{"formula": "Hf4Os3Au", "sg": "Im-3m", "xc": "ML-r2SCAN", "log moment slope with log volume": 4.2}
{"formula": "Ca2FeCuB2", "sg": "P-4m2", "xc": "ML-r²SCAN+rVV10", "log moment slope with log volume": 1.1}
{"formula": "CoSn₅ intermetallic", "sg": "Cmmm", "xc": "ML-r2SCAN", "log moment slope with log volume": 4.5}
{"formula": "ZnMnCrS₄ (zinc manganese chromium sulfide)", "sg": "Imma", "xc": "ML-r2SCAN", "log moment slope with log volume": 0.5}
{"formula": "Sc₃MoMn₈ intermetallic", "sg": "I4/mmm", "xc": "ML-r2SCAN", "log moment slope with log volume": 1.2}
{"formula": "Hf3Cu2Si3", "sg": "Cmcm", "xc": "ML-r2SCAN", "log moment slope with log volume": 1.5}
{"formula": "Au₂MnAl intermetallic", "sg": "P4/mmm", "xc": "ML-r2SCAN", "log moment slope with log volume": 0.4}
{"formula": "Mn2MoO5", "sg": "C2/c", "xc": "ML-r²SCAN+U", "log moment slope with log volume": 0.1}